Neither calculated nor measured, every value below is a machine-learned model's estimate of what the named method would find. Some random noise has been added.

At the surrogate r2SCAN level, the bulk-to-interface transfer energy (dopant energy at the best interface site minus that in the semiconductor) for substitutional Zn at the boundary between Si(100) and a film of amorphous AlO₁.₂₉N₀.₁₄ (remark: an idealized interface; a learned potential made the glass) is -0.08 eV.
The surrogate r²SCAN+rVV10 value of the relaxed interfacial work of separation for an overlayer of Mo(110) on Hf-terminated SrHfO₃(101) with 1.00 ML of B at the buried interface (remark: this method failed a lab check: a work of adhesion's change between two substrates) is 1.9 J/m².
Going by surrogate r2SCAN, the segregation energy (minimum dopant energy over interface sites minus its energy within the semiconductor) for Li at an interstitial site at the buried interface of amorphous Y₀.₈Sr₀.₂O₁.₄-covered Si(100) (remark: an idealized interface; a learned potential made the glass) should be about -0.6 eV.
This section concerns the B interstitial at the interface of Ge(100) with an overlayer of amorphous TiO₂ (remark: an idealized interface; a learned potential made the glass), whose segregation energy (dopant energy at the best interface site minus that inside the semiconductor) in surrogate r2SCAN is -5.4 eV.
Surrogate r2SCAN puts the relaxed work of separation (impurity left on the energetically preferred surface) for the interface between Co(0001) and Sn-terminated SrSnO₃(010) containing 10.2 Ti atoms per square nanometre (remark: not checked against measurements) at 3.32 J/m².
Estimated Eb for neutral pair from neutral constituents (> 0 is attractive) for P on N's site next to interstitial Sc in beta-Si3N4 (P63/m) (surrogate HSE06): about 1.1 eV.
Going by surrogate HSE06, the attachment energy (one extra neutral interstitial joining a neutral cluster, positive if bound) for a vacancy whose nearest neighbours include three Ga in diamond-cubic Ge after capturing vanadium at an interstitial site should be 2.1 eV.
For the Pb(001)/NiSi(011) junction incorporating 10.6 atoms/nm² of Mn (remark: not checked against measurements), surrogate r2SCAN gives the relaxed separation work as about 1.7 J/m².
The surrogate r2SCAN functional places the impurity-modified work of separation for the Au(001)/MgO(001) stack with 8.8 atoms of C per square nanometre between the layers (remark: not checked against measurements) at 0.1 J/m².
